crystal; space group; functional; estimated energy gap [eV]
ScY2AlO6; R3; ML-HSE06; 6.5